Surrogate-model predictions

1. monoclinic HfO2 (P21/c), As occupying one Hf site immediately neighbouring one N atom in an interstitial position: ML-predicted HSE06 complex binding energy for total charge -4 0.22 eV
2. InGaZnO4 (P2/m), Fe on the In sublattice and H at an interstitial site on neighbouring sites, an ordered alloy: ML-HSE06 binding energy (positive if they attract) (Fermi level at mid-gap) 0.11 eV